Surrogate-model predictions for possibly hypothetical materials:

AgCuSn2Te4 (101) surface [Fmm2] by ML-RPBE → RPBE adsorption energy of C 4.33 eV
neodymium oxybromide (001) (P4/nmm) grown on boron nitride (100) (F-43m) by ML-r2SCAN+rVV10 with HSE06 band edges (remark: 4f levels left out) → band offset VBM(film) − VBM(substrate) -1.31 eV
N3Mo2Pd [P4/mmm] by ML-r2SCAN → plasma frequency 4.80 eV
LaCuO2 (01-12) (R-3m) grown on praseodymium oxysulfide (01-11) (P-3m1) by ML-r2SCAN+rVV10 with HSE06 band edges (remark: 4f levels left out) → band offset VBM(film) − VBM(substrate) 0.01 eV
SrAgCrF6 [P2_1/c] by ML-r2SCAN+U+rVV10 and HSE06 → optical dielectric constant 2.41
SrNbRu3PtRh [P-3m1] by ML-r2SCAN → formation energy per atom -0.21 eV/atom
Pd6Ag (100) surface [P4_2/mnm] by ML-PBEsol → E_vac − E_F 5.01 eV
C12H24ZnI2O6 [C2/m] by ML-HSE06 → predicted band gap 5.17 eV
Sc4Sn3O12 [P-1] by ML-G0W0 with spin-orbit coupling → predicted band gap 5.35 eV
Ti3PtZn2 (10-10) surface [P6_3] by ML-r2SCAN+rVV10 → E_surf 2.08 J m⁻²
LiTiO(AsO4) [P2_1/c] by ML-r2SCAN+U and HSE06 → optical dielectric constant 3.61
La2Te2O [Ibam] by ML-r2SCAN and r2SCAN+rVV10 → static dielectric constant ε_0 19.9
Ta0.12Ge0.45S0.43 glass by ML-r2SCAN with HSE06's shift (remark: a learned potential made the glass; this method failed a lab check) → predicted Tauc optical gap 0.95 eV
Ra3Ag2F8 [Pmn2_1] by ML-r2SCAN → formation energy per atom -3.13 eV/atom
junction between AlAsP (P fraction 0.0625) and indium arsenide, strained to GaAs (001) by ML-HSE06+SOC (remark: this method failed a lab check) → band offset CBM(second layer) − CBM(first layer) -0.73 eV
ordered Sc0.4Ga0.6N [P6_3/mmc] by ML-r2SCAN+rVV10 → predicted band gap 1.04 eV